Machine-learning estimates, not calculations

Within ML-predicted HSE06, the Hf-on-C substitution directly beside the C interstitial in cubic diamond (C) is found to have a binding energy of the -1 complex of 3.14 eV.
A complex of one Lu atom in place of a host C atom and one Cr atom in an interstitial position at nearest-neighbour separation in 4H-SiC was studied in ML-estimated HSE06, where its charge-conserving binding energy for Lu_C(-1) + Cr_i(0) → Lu_C–Cr_i(-1) equals 0.91 eV.
The +1 state of interstitial Fe in HfO2 (P21/c) (monoclinic) was studied in ML-r2SCAN, where its long-range migration barrier equals 2.86 eV.
Within ML-predicted HSE06, S at a site normally held by O paired with P occupying one Sn site at nearest-neighbour distance in alpha-SnO is found to have a neutral binding energy of 0.34 eV.
A complex of an extra, interstitial Cl atom and a H interstitial in anatase TiO2 (I41/amd) was studied in estimated HSE06, where its binding energy (positive if they attract) (Cl_i(-1) + H_i(+1) → Cl_i–H_i(0)) equals 0.37 eV.
Within estimated HSE06, P at a N site paired with a Ti_Si substitution in β-Si3N4 is found to have a pair binding energy (P_N(+2) + Ti_Si(0) → P_N–Ti_Si(+2)) of 0.88 eV.
A nearest-neighbor pair of a F atom at an interstitial site and a Si atom occupying a Mo site in bulk 2H-MoS2 was studied in ML-estimated HSE06, where its equilibrium binding energy at the conduction band's bottom equals -0.56 eV.
Within estimated HSE06, N on the O site beside Fe in place of one Si atom in sinoite (Si2N2O) (remark: shallow levels aren't counted) is found to have a -2/-3 ionization level above the VBM of 5.24 eV.
Y_Mg + V_Mg complex [-1] in rock-salt MgO was studied in ML-HSE06, where its activation energy for migration equals 2.77 eV.
Within ML-predicted HSE06, the first-neighbour pair formed by substitutional F on the O site and a single Li interstitial in low quartz (SiO2) (remark: shallow levels aren't counted) is found to have a 0/-2 level, VBM-referenced of 7.66 eV.
Within surrogate HSE06, the F_O-In_Sr complex in tetragonal SrTiO3 is found to have a binding energy (positive if they attract) (Fermi level at mid-gap) of -0.05 eV.
Within estimated HSE06, a single Si atom replacing In with the Cu-on-In substitution as its nearest neighbour in bixbyite In2O3 is found to have a binding energy evaluated at mid-gap of 0.86 eV.